# Estimates from a network trained on simulations for known or invented materials (not simulated directly)

[ML-DFT-r2SCAN] amorphous Fe56B31Co13 (remark: a learned potential made the glass): ΔE_form = 0.0 eV per atom
[ML-DFT-r2SCAN] amorphous Co0.41B0.3Fe0.23Sc0.06 (remark: a learned potential made the glass): ΔE_form = -0.1 eV per atom
[ML-DFT-r2SCAN] amorphous Co0.55Fe0.36B0.09 (remark: a learned potential made the glass): ΔE_form = 0.1 eV per atom
[ML-r2SCAN+rVV10] amorphous Te0.64K0.36O1.46 (remark: a learned potential made the glass): ΔE_form = -1.4 eV per atom
[ML-r2SCAN+rVV10] amorphous Bi0.43Ta0.41Ba0.16O1.83 (remark: a learned potential made the glass): ΔE_form = -2.5 eV per atom
[ML-r2SCAN+rVV10] amorphous Se0.32Te0.25Sb0.24Ge0.19 (remark: a learned potential made the glass): ΔE_form = -0.1 eV per atom
[ML-r2SCAN+rVV10] amorphous Te0.56Se0.34In0.1 (remark: a learned potential made the glass): ΔE_form = 0.0 eV per atom
[ML-r2SCAN+rVV10] amorphous gallium aluminum oxynitride (Ga0.78Al0.22O0.629N0.581) (remark: a learned potential made the glass): ΔE_form = -1.5 eV per atom
[ML-r2SCAN+rVV10] amorphous Ti81B19 oxynitride with 80% N (remark: a learned potential made the glass): ΔE_form = -1.8 eV per atom
[ML-r2SCAN+rVV10] amorphous Zn62Ga21Zr13Te4 oxide (remark: a learned potential made the glass): ΔE_form = -2.0 eV per atom
[ML-r2SCAN+rVV10] amorphous Si89Ti11 oxide (remark: a learned potential made the glass): ΔE_form = -3.0 eV per atom
[ML-r2SCAN+rVV10] amorphous Se0.8Mo0.12Te0.08 (remark: a learned potential made the glass): ΔE_form = -0.1 eV per atom
[ML-r2SCAN+rVV10] amorphous Al0.5B0.34N0.16 (ρ = 2.327 g/cm³) (remark: a learned potential made the glass): ΔE_form = -0.2 eV per atom
[ML-r2SCAN+rVV10] amorphous silicon aluminum oxynitride (Si0.67Al0.33O0.787N0.698) (remark: a learned potential made the glass): ΔE_form = -2.1 eV per atom
[ML-r2SCAN+rVV10] amorphous S0.36Sb0.29Si0.2Ge0.15 (remark: a learned potential made the glass): ΔE_form = -0.2 eV per atom
[ML-r2SCAN+rVV10] amorphous silicon zirconium calcium boron oxynitride (Si0.83Zr0.08Ca0.05B0.04O1.026N0.603) (remark: a learned potential made the glass): ΔE_form = -2.2 eV per atom
[ML-r2SCAN+rVV10] amorphous Ta0.69Ga0.31O2.19 (remark: a learned potential made the glass): ΔE_form = -2.8 eV per atom
[ML-r2SCAN+rVV10] amorphous As0.48Te0.37In0.15 (remark: a learned potential made the glass): ΔE_form = 0.0 eV per atom
[ML-r2SCAN+rVV10] amorphous Si0.61P0.23Al0.16O2.04 (remark: a learned potential made the glass): ΔE_form = -2.8 eV per atom
[ML-r2SCAN+rVV10] amorphous Ta0.66B0.34O2.16 (remark: a learned potential made the glass): ΔE_form = -2.9 eV per atom
[ML-r2SCAN+rVV10] amorphous As0.5Se0.21Te0.17S0.12 (remark: a learned potential made the glass): ΔE_form = 0.0 eV per atom
[ML-DFT-r2SCAN] amorphous Mo0.8P0.12B0.08 (remark: a learned potential made the glass): ΔE_form = 0.0 eV per atom
[ML-r2SCAN+rVV10] amorphous Ge32Se37Te31 (remark: a learned potential made the glass): ΔE_form = -0.1 eV per atom
[ML-r2SCAN+rVV10] amorphous Se0.74Mg0.26 (remark: a learned potential made the glass): ΔE_form = -0.5 eV per atom
[ML-r2SCAN+rVV10] amorphous C42Si58 at 1.947 g/cm³ (remark: a learned potential made the glass): ΔE_form = 0.4 eV per atom
[ML-DFT-r2SCAN] amorphous Zr63Pt23Pd14 (remark: a learned potential made the glass): ΔE_form = -0.6 eV per atom
[ML-r2SCAN+rVV10] amorphous ZnInSnOx (Zn:In:Sn = 37:38:25) (remark: a learned potential made the glass): ΔE_form = -1.7 eV per atom
[ML-r2SCAN+rVV10] amorphous Sn0.4W0.23In0.24Zn0.13O1.98 (remark: a learned potential made the glass): ΔE_form = -1.9 eV per atom
[ML-r2SCAN+rVV10] amorphous In0.75Sb0.15Si0.1 (remark: a learned potential made the glass): ΔE_form = 0.1 eV per atom
[ML-r2SCAN+rVV10] amorphous zirconium silicon oxynitride (Zr0.5Si0.5O1.106N0.596) (remark: a learned potential made the glass): ΔE_form = -2.6 eV per atom
[ML-r2SCAN+rVV10] amorphous zinc indium oxide (In/(Zn+In) = 0.12) (remark: a learned potential made the glass): ΔE_form = -1.6 eV per atom
[ML-r2SCAN+rVV10] amorphous Zn63Ge37 oxide (remark: a learned potential made the glass): ΔE_form = -1.7 eV per atom